Approximate values: calculated results with some random noise added.

Approximate dielectric-dependent hybrid+SOC conduction-band edge of the second layer above that of the first layer for a KNbO$_{3}$/BaSn$_{0.75}$Ti$_{0.25}$O$_{3}$ heterostructure, strained to BaSn$_{0.75}$Ti$_{0.25}$O$_{3}$ (001) (remark: this method failed a lab check: barrier for electrons): 0.86 eV.
Our approximate hybrid DFT (HSE06) estimate of the association energy for neutral pair from neutral constituents (positive means attraction) for the (Ga$_\text{Hf}$ + V$_\text{O}$) complex in ordered Hf$_{0.5}$Zr$_{0.5}$O$_{2}$ (No. 7, ordered arrangement of the alloy atoms) is 3.34 eV.
The predicted association energy for Sc$_\text{Hf}$[0] + Sr$_\text{Hf}$[0] -> (Sc$_\text{Hf}$–Sr$_\text{Hf}$)[0] (positive means attraction) for the (Sc$_\text{Hf}$ + Sr$_\text{Hf}$) complex in ordered Hf$_{0.5}$Zr$_{0.5}$O$_{2}$ (No. 7, ordered arrangement of the alloy atoms), using approximate PBE0, is 0.77 eV.
Density functional theory with approximate hybrid DFT (HSE06) puts the association energy for n-type limit, E$_{F}$ = E$_{c}$ (positive means attraction) for the (O$_\text{N}$ + V$_\text{Ga}$) complex in GaN (gallium mononitride) at about 2.31 eV.
For the upper-bound estimate of the three-dimensional migration energy barrier for Ni$_\text{i}$ migration in rhombohedral yttrium oxide fluoride (No. 166, neutral charge state), the approximate DFT (r2SCAN) value is about 1.6 eV.
The approximate hybrid DFT (HSE06) number for the donor ionization energy (0/+) of the (Cl$_\text{C}$ + Mg$_\text{Si}$) complex in 4H-carborundum is about 0.46 eV.
The predicted migration barrier in all three dimensions for V$_\text{Ga}$-mediated B$_\text{Ga}$ diffusion in GaP (gallium monophosphide) (3- charge state) (remark: The lowest form's or the saddle's largest moves, in the smaller cell and then in HSE06, add up to over 0.8 Å, so HSE06's value is less sure), using approximate hybrid DFT (HSE06), is 3.2 eV.
Question: For V$_\text{Cu}$-mediated Mn$_\text{Cu}$ diffusion in Cu (copper), what is the activation energy of diffusion in approximate DFT (r2SCAN)? Answer: about 1.9 eV.
For the (Be$_\text{Si}$ + Ge$_\text{Si}$) complex in 4H-carborundum (No. 186), the association energy for Be$_\text{Si}$[0] + Ge$_\text{Si}$[0] -> (Be$_\text{Si}$–Ge$_\text{Si}$)[0] (positive means attraction) expected from approximate DFT (r2SCAN) is about -0.31 eV.
Checked the approximate hybrid DFT (HSE06) metastable donor ionization energy (0/+) for the (N$_\text{O}$ + V$_\text{O}$) complex in InGaZnO$_{4}$ (indium gallium zinc oxide) (No. 10, ordered arrangement of the alloy atoms) and got about 0.07 eV.
Approximate r²SCAN+rVV10 with HSE06 band edges puts the conduction-band edge of the film above that of the substrate for P63/m Sr3GaN3(0001) on F-43m GaP(111)B at about -1.81 eV.
Our approximate r²SCAN+rVV10 with HSE06 band edges estimate of the barrier height Φ$_{Bn}$ for P63/mmc PtSb(10-11) on P21/c Ba3P14(010) (remark: this method failed a lab check: a barrier's change between two metals on one substrate) is 1.23 eV.
Approximate HSE06+SOC valence-band edge of the first layer above that of the second layer for a GaAsSb (Sb content 31.25%)/AlAsSb (Sb content 25%) heterostructure, strained to AlAs$_{0.75}$Sb$_{0.25}$ (001): about 0.5 eV.
The change in electron barrier height (ΔΦ$_{B}$,n) obtained with approximate r²SCAN (VASP, relaxed, force limit: 0.01, spin orbit: False) for the tin impurity occupying silicon site 1 in plane 4, surrounded by 4 Si, at an amorphous Mo$_{0.33}$Si$_{0.67}$ contact on silicon (sample 3) is -0.02 eV.
Question: For the (Al$_\text{Si}$ + V$_\text{N}$) complex in beta-trisilicon tetranitride, what is the (0/2+) CTL above the VBM in approximate DFT (r2SCAN)? Answer: about 0.14 eV.
